Values estimated by a neural network for real and hypothetical materials

* SiO2-TiO2 glass (27 mol% TiO2, balance SiO2): ML-HSE06 (remark: a learned potential made the glass) predicted electronic band gap taking tail states into account 4.92 eV
* amorphous Co93Al7: ML-r²SCAN (remark: a learned potential made the glass; the modulus is about 15% above a fully relaxed glass's) Young's modulus (Y) 157 GPa
* triclinic Y3AsO7 [P-1]: ML-HSE06 predicted E_g 4.81 eV
* Ta2O5-ZnO glass (31.9 mol% ZnO, balance Ta2O5): ML-r²SCAN (remark: a learned potential made the glass) static dielectric constant ε_0 18.6
* Te69Si25Ag3Ga3 glass: ML-r²SCAN (remark: a learned potential made the glass) static dielectric constant ε_0 15.4
* orthorhombic ZnCdCu2O4 [Cmmm]: ML-r²SCAN ΔE_f -0.99 eV/atom
* amorphous Y71Zr29 oxynitride with 48% N: ML-r2SCAN+rVV10 (remark: a learned potential made the glass) mass density (ρ) 5.16 g/cc
* trigonal CdZnS2 [P3m1], S self-interstitial, at the chemical potential limit most favorable to the defect: ML-r2SCAN with HSE06 band edges (remark: further charges may be stable) formation energy for E_F in the middle of the band gap 1.43 eV